orthorhombic Sr5LaTi6N12 (Pmm2) by ML-DFT-r2SCAN → estimated energy gap 0.0 eV
double perovskite Ca3WO6(001) deposited on hexagonal VN(10-11), lattice match 2 by ML-r²SCAN+rVV10 (remark: this method failed a lab check) → work of separation per unit area 2.8 J/m^2
monoclinic MgBe2(VO4)2 (C2/c) by ML-PBE0 → estimated energy gap 5.7 eV
tetragonal Si3Ge(112) [diamond structure (110)] on top of cubic ZnSe(110), lattice match 2 by ML-r²SCAN+rVV10 with HSE06 band edges → valence-band edge of Si3Ge above that of ZnSe 1.3 eV
rhombohedral BiFeO3(11-20) on top of ZnIn2C2(10-11) (P-3m1) by ML-r²SCAN+rVV10 with HSE06 band edges → valence-band edge of BiFeO3 above that of ZnIn2C2 -1.9 eV
MgSe/Zn0.1875Cd0.0625Mg0.75Te heterostructure (substrate: CdTe(110)) by ML-HSE06 with spin–orbit coupling (remark: this method failed a lab check) → valence-band edge of MgSe above that of Zn0.1875Cd0.0625Mg0.75Te -0.9 eV
In0.3125Ga0.6875As/In0.5Al0.5As0.25P0.75 on GaAs(110) by ML-HSE06 with spin–orbit coupling (remark: this method failed a lab check) → valence-band edge of In0.3125Ga0.6875As above that of In0.5Al0.5As0.25P0.75 0.7 eV
monoclinic zinc diazide (C2), native N interstitial by ML-r²SCAN with HSE06 band edges (remark: further charges may be stable) → (0/1+) level relative to the valence band maximum 1.3 eV
tetragonal GdHf6Ga3NiGe2 (I4mm) by ML-DFT-r2SCAN → estimated energy gap 0.0 eV
La7Y6NbO4 (Immm) by ML-DFT-r2SCAN → intrinsic resistivity at 300 K 101 μΩ cm
TlGdSiSe4 (P21) by ML-r²SCAN+rVV10 → estimated energy gap 2.2 eV
film of hexagonal Zr3Al3C5(0001) on cubic KMnF3(100) by ML-r²SCAN+rVV10 with HSE06 band edges (remark: this method failed a lab check) → Schottky barrier height for electrons 1.8 eV
AlAsO4 (P3121), Se on O's site by ML-DFT-HSE06 (remark: further charges may be stable) → (1−/0) level relative to the valence band maximum 6.0 eV
triclinic Ag8Mg3PtGa4F28 (P1), Pt vacancy diffusion, ion charge: 1, path: the easiest by ML-r²SCAN on a learned potential's paths → Em 1.7 eV
trigonal Mn7FeH3F15 (P-3m1) by ML-DFT-HSE06 → estimated energy gap 3.7 eV
Fd-3m Co3O4(111) on P-3m1 Ba3MgNb2O9(11-20) by ML-r²SCAN+rVV10 (remark: this method failed a lab check) → work of separation per unit area 1.8 J/m^2